Estimated by a model fitted to DFT

{"compound": "R-3 CaPdF6(01-12) on P63/mmc YCuO2(10-10)", "method": "surrogate r2SCAN+rVV10", "work of separation [J/m²]": 1.1}
{"compound": "Pt₂Te₃(0001) with an YH₂(111) overlayer", "method": "surrogate r2SCAN+rVV10", "work of separation [J/m²]": 0.9}
{"compound": "P4/mmm PdHg(101) on P63/mmc PdTe(10-10)", "method": "surrogate r2SCAN+rVV10", "work of separation [J/m²]": 1.2}
{"compound": "Im-3m Cs(100) on P63/mmc Ru2B3(10-11)", "method": "surrogate r2SCAN+rVV10", "work of separation [J/m²]": 1.2}
{"compound": "Y₄C₅(100) with a CuTe(001) overlayer", "method": "surrogate r2SCAN+rVV10", "work of separation [J/m²]": 1.1}
{"compound": "Nb₂O₅(100) with a Sn(101) overlayer", "method": "surrogate r2SCAN+rVV10", "remark": "this method failed a lab check: work of separation", "work of separation [J/m²]": 0.5}
{"compound": "BaB₂O₄(112̄0) with a body-centered cubic W(110) overlayer", "method": "surrogate r2SCAN+rVV10", "remark": "this method failed a lab check: work of separation", "work of separation [J/m²]": 1.1}
{"compound": "Pb(111) on PdSi(011)", "method": "surrogate r2SCAN+rVV10", "remark": "this method has passed no lab check, and failed one on pairs that react", "work of separation [J/m²]": 1.4}
{"compound": "Os(0001) on Mo₂N(001)", "method": "surrogate r2SCAN+rVV10", "remark": "this method has passed no lab check, and failed one on pairs that react", "work of separation [J/m²]": 4.2}
{"compound": "Cmc21 K2Se3(110) on P42/mnm MgF2(110)", "method": "surrogate r2SCAN+rVV10", "work of separation [J/m²]": 0.5}
{"compound": "Fm-3m Al(110) on I-42d CuInTe2(001)", "method": "surrogate r2SCAN+rVV10", "remark": "this method failed a lab check: work of separation", "work of separation [J/m²]": 1}
{"compound": "SiO₂(101) [P4₁2₁2] with a Nb₂O₅(100) overlayer", "method": "surrogate r2SCAN+rVV10", "work of separation [J/m²]": 2.6}
{"compound": "TiC(100) with a PaAs₂(001) overlayer", "method": "surrogate r2SCAN+rVV10", "work of separation [J/m²]": 1.4}
{"compound": "CuPd(110) on LiF(001)", "method": "surrogate r2SCAN+rVV10", "remark": "this method failed a lab check: a work of adhesion's change between two substrates", "work of separation [J/m²]": 0.4}
{"compound": "PdSe₂(001) with a Ba₂CaWO₆(001) overlayer", "method": "surrogate r2SCAN+rVV10", "work of separation [J/m²]": 0.7}
{"compound": "CoSn(0001) with a TiW(111) [bcc (111)] overlayer", "method": "surrogate r2SCAN+rVV10", "work of separation [J/m²]": 4.6}
{"compound": "InPS₄(100) with a NbBO₄(110) overlayer", "method": "surrogate r2SCAN+rVV10", "work of separation [J/m²]": 0.6}
{"compound": "Ru₂Si(010) with a LaCuO₃(112̄0) overlayer", "method": "surrogate r2SCAN+rVV10", "work of separation [J/m²]": 3.3}
{"compound": "CuSe₂(001) with a PtSi(100) overlayer", "method": "surrogate r2SCAN+rVV10", "work of separation [J/m²]": 1.6}
{"compound": "ScAl₃(110) with a MgAg(100) overlayer", "method": "surrogate r2SCAN+rVV10", "work of separation [J/m²]": 2.1}
{"compound": "I4/mcm Zr2Si(001) on P21/c ZrO2(11-1)", "method": "surrogate r2SCAN+rVV10", "remark": "this method failed a lab check: work of separation", "work of separation [J/m²]": 2.5}
{"compound": "Co(0001) on YB₂(101̄1)", "method": "surrogate r2SCAN+rVV10", "remark": "this method has passed no lab check, and failed one on pairs that react", "work of separation [J/m²]": 3.3}
{"compound": "NbRu(110) with a NiGe(001) overlayer", "method": "surrogate r2SCAN+rVV10", "work of separation [J/m²]": 3.6}
{"compound": "Pr₂O₂S(0001) with a V₃Sn(100) overlayer", "method": "surrogate r2SCAN+rVV10", "remark": "this method failed a lab check: work of separation", "work of separation [J/m²]": 1.7}